rhombohedral Na₃VO₃S (space group #160), Oᵢ defect | ML-r²SCAN+rVV10 with HSE06 band edges (remark: further charges may be stable) | trap depth E_c − E_t (0/-) 1.69 eV
orthorhombic La₃Ag₂Pt₂Sn₄ (space group #71) | ML-r2SCAN | transverse sound velocity 1.84 km/s
rhombohedral Sn₃Pd₃Au₈ (space group #166) | ML-r2SCAN | bulk/shear modulus ratio 6.41
monoclinic Sc₁₁Ni₄Mo₄C₁₆ (space group #11) | ML-r2SCAN | optical reflectivity R at 633 nm 46.9 %
TaNbO2N2 (space group C2/m), at 300 K | ML-r2SCAN | thermal-conductivity-weighted median phonon lifetime 11.7 ps
tetragonal CaRhGe₂ (space group #129) | ML-r2SCAN | predicted SOC-corrected band gap 0.00 eV
orthorhombic Sc₂₁Ge₇MoP₄ (space group #62) | ML-r2SCAN | specific heat capacity at constant volume c_V (T = 298 K) 0.455 J/g·K
Ca2ZnCdBr8 (space group P2/c) | ML-r²SCAN+rVV10 | energy of cohesion 3.22 eV per atom